Machine-learning estimates, not calculations

We ran ML-estimated r2SCAN+rVV10 on the cubic NbRuSb(110)/cubic InP(110) interface and found that its interfacial work of separation is 2.21 J/m2.
When the cubic BaNbO₃(110)/L12 NbIr₃(100) interface is calculated with ML-estimated r2SCAN+rVV10, the interfacial work of separation is 2.44 J/m2.